Machine-learning estimates, not calculations

formula, functional, remark, W_sep [J/m^2]
P6/mmm CoSn(10-10) on Pm-3m TiRe(111), estimated r2SCAN+rVV10, -, 4
P-6m2 NbN(10-10) on P63/mmc Ti(0001), estimated r2SCAN+rVV10, -, 4.9
tetragonal NbAs (001)/hcp Lu (0001), estimated r2SCAN+rVV10, -, 4
δ-Ni2Si (001)/HfO2 (011) (Pbca), estimated r2SCAN+rVV10, this method failed a lab check: work of separation, 1.7
monoclinic Ir4Si5 (10-1)/rhombohedral BaSnF6 (11-20), estimated r2SCAN+rVV10, this method failed a lab check: work of separation, 0.5
P63/mmc TaS2(0001) on I4/mmm Sr2TiO4(001), estimated r2SCAN+rVV10, this method failed a lab check: work of separation, 0.6
cubic BaNbO3 (111)/cubic SrPd2 (111), estimated r2SCAN+rVV10, -, 3.2
cubic Cu3Au (100)/fcc Ag (110), estimated r2SCAN+rVV10, -, 2.6
orthorhombic CsS (011)/hexagonal GaN (11-20), estimated r2SCAN+rVV10, -, 0.5
trigonal MgBe2N2 (0001)/rhombohedral B (10-11), estimated r2SCAN+rVV10, -, 2.4
hexagonal Ho (10-11)/cubic YZn (110), estimated r2SCAN+rVV10, -, 2.2
cubic K2SnCl6 (111)/rhombohedral Sb2TeSe2 (0001), estimated r2SCAN+rVV10, -, 0.2
cubic Cu3Au (110)/tetragonal Nb3B2 (110), estimated r2SCAN+rVV10, -, 3.9
cubic Mo3Ga (100)/cubic TaN (100), estimated r2SCAN+rVV10, -, 3.4
cubic AuZn (100)/trigonal ZrS2 (0001), estimated r2SCAN+rVV10, this method failed a lab check: work of separation, 1.1
P42/mnm MoO2(001) on I4/mmm VNi3(001), estimated r2SCAN+rVV10, -, 3.9
monoclinic HfTe3 (001)/tetragonal SnO2 (101), estimated r2SCAN+rVV10, this method failed a lab check: work of separation, 0.4
LaPO4 (001) with a Ni (001) overlayer, estimated r2SCAN+rVV10, this method failed a lab check: a work of adhesion's change between two substrates, 1.1
monoclinic CuAl (11-2)/B2 VTc (100), estimated r2SCAN+rVV10, -, 4.3
orthorhombic TiSi (110)/ferroelectric orthorhombic ZrO2 (110), estimated r2SCAN+rVV10, this method failed a lab check: work of separation, 1.8
hexagonal Ru (10-10)/tetragonal Cs2HgO2 (101), estimated r2SCAN+rVV10, this method failed a lab check: work of separation, 1.5
L12 VIr3 (100)/antiperovskite K3OI (100), estimated r2SCAN+rVV10, this method failed a lab check: work of separation, 2.4
cubic TmMg (100)/tetragonal CuAu (110), estimated r2SCAN+rVV10, -, 3.3
CsCl-type TmTl (110)/tetragonal TiAl3 (112), estimated r2SCAN+rVV10, -, 2.3
cubic Ir (111)/hexagonal CdS (0001)B, estimated r2SCAN+rVV10, this method failed a lab check: work of separation, 2.2
orthorhombic Zr2Se (100)/bcc Ta (110), estimated r2SCAN+rVV10, -, 3
cubic SrZrO3 (100)/cubic CrN (100), estimated r2SCAN+rVV10, -, 2.5
tetragonal Nb5Te4 (100)/rhombohedral Bi4Se3 (0001), estimated r2SCAN+rVV10, -, 0.3
Ti-terminated PbTiO3 (100) with a RuAl (110) overlayer, estimated r2SCAN+rVV10, this method failed a lab check: a work of adhesion's change between two substrates, 1.9
bcc Nb (100)/cubic MgPd (110), estimated r2SCAN+rVV10, -, 2.9
I-42m Cu2HgGeS4(001) on Fm-3m CaO(100), estimated r2SCAN+rVV10, -, 0.7
WB (112) with a Pd (111) overlayer, estimated r2SCAN+rVV10, "this method has passed no lab check, and failed one on pairs that react", 4.1